Compound & Symmetry & Method & Result \\
\hline
NaAgTiS3 & Pnma & ML-DFT (r2SCAN) & hole mass 0.9 m_e \\
SnKI3 & Pnma, no. 62 & ML-r²SCAN+rVV10 & hole mass 0.9 m_e \\
VCaP4O12 & C2/c, no. 15 & ML-r²SCAN+U & hole mass 29 m_e \\
ordered InBr0.75Cl0.25 & Cmmm, no. 65 & ML-r²SCAN+rVV10 & hole mass 0.30 m_e \\
EuBr2 & P-3m1 & ML-r²SCAN+rVV10 & hole mass 20 m_e \\
YVO8Se2 & Fdd2, no. 43 & ML-DFT (r2SCAN) & hole mass 3 m_e \\
MoCu6Na6O11 & Pa-3, no. 205 & ML-r²SCAN+rVV10, averaged at 300 K & mean hole mass 7 mₑ \\
CsAg3Se2O6 & P2_1/c, no. 14 & ML-r²SCAN+rVV10 & hole mass 4 m_e \\
AmScRa2O6 & Fm-3m, no. 225 & ML-r²SCAN+U & hole mass 4 m_e \\
ThCu2K2Te4 & P2_1, no. 4 & ML-r²SCAN+rVV10 & hole mass 0.8 m_e \\
HgI2 & Pbca, no. 61 & ML-r²SCAN+rVV10 & hole mass 1.4 m_e \\
Sn2OBrF & Cmme & ML-DFT (r2SCAN) & hole mass 1.0 m_e \\
CsKPtP2 & Cmcm & ML-r²SCAN+rVV10 & hole mass 0.5 m_e \\
Mo2TbLi3O6 & C2/m, no. 12 & ML-r²SCAN+U & hole mass 5 m_e \\
In3Sb5Se12 & P-3 & ML-r²SCAN, averaged at 300 K, over all directions & mean hole mass 1.4 mₑ \\
CeK2Si6O15 & C2/c, no. 15 & ML-DFT (r2SCAN) & hole mass 9 m_e \\
RuBrCl5 & C2/c & ML-r²SCAN+rVV10 & hole mass 3 m_e \\
TaTl3Po4 & I-43m & ML-r²SCAN+rVV10 & hole mass 0.6 m_e \\
Mo3MgRa6O14 & P1, no. 1 & ML-r²SCAN+U & hole mass 7 m_e \\
In2FeMnO6 & Ibca, no. 73 & ML-r²SCAN+U & hole mass 5 m_e \\
Pr4Na2O2Cl9 & P2_1/m, no. 11 & ML-DFT (r2SCAN) & hole mass 9 m_e \\
Zn7SrSe8 & F-43m, no. 216 & ML-HSE06 with spin-orbit coupling where it matters, averaged at 300 K, over all directions & mean hole mass in HSE06 0.9 mₑ \\
LaSiTe3 & P2_1/c, no. 14 & ML-r²SCAN+rVV10 & hole mass 0.9 m_e \\
CaSr2Sb2 & P-3m1, no. 164 & ML-r²SCAN+rVV10 & hole mass 0.4 m_e \\
Tl2ScRbK2Cs2Br12 & R3, no. 146 & ML-r²SCAN+rVV10 & hole mass 2.9 m_e \\
Hg3Cd2Tl3SbS9 & C2/m, no. 12 & ML-r²SCAN+rVV10 & hole mass 1.0 m_e \\
ErSeO3I & Pnma, no. 62 & ML-DFT (r2SCAN) & hole mass 2.0 m_e \\
InZnNa2Cl6 & P3m1, no. 156 & ML-r²SCAN+rVV10 & hole mass 7 m_e \\
MoSnAc2O8 & I-4, no. 82 & ML-DFT (r2SCAN) & hole mass 5 m_e \\
Cd2K3SbO6 & C2/m, no. 12 & ML-DFT (r2SCAN) & hole mass 4 m_e \\
Ba2Pu2O7 & Imma & ML-r²SCAN+U & hole mass 6 m_e \\
AcSeCl & Pnma & ML-r²SCAN+rVV10 & hole mass 1.0 m_e \\